Estimates, from a fitted model

Columns: ML-estimated band gap [electronvolts]; ML-estimated high-frequency permittivity; ML-estimated static dielectric constant; ML-estimated formation enthalpy [eV/atom]
Cu0.47Ag0.03GePb1.75S4: 1.6 8 33 -0.49
Y3TaTe7: 0.25 12 20 -1.18
P0.92Sb0.08: 0.64 12 15 -0.03
Li1.99K0.01SO4: 8.2 2.2 5.2 -2.13
K2B2O5: 5.0 2.2 5.0 -2.31
Ba1.92Ca0.08VRuO6: 0.58 6.5 24 -2.53
KAs0.45V2.55S2O12: 1.9 3.2 9 -2.02
Cs2Sn2Hg3S8: 2.6 5.1 12 -0.67
Na4Au9(SbS3)4: 1.9 7.7 17 -0.38
CuSbPbSe1.4S1.6: 1.0 12 41 -0.36
Ge0.34Sn0.66Bi4S7: 1.0 13 69 -0.37
Ag1.8Li0.2CuPSe4: 1.6 8.0 11 -0.23
Li6PS5Cl0.9Br0.1: 3.9 3.6 7.5 -1.33
SrCd3GeS6: 2.8 5.5 12 -0.99
Tb4Ag2Ge3Te3Se10: 1.2 9 18 -1.04
S0.95N0.05: 2.7 4.8 6.5 0.08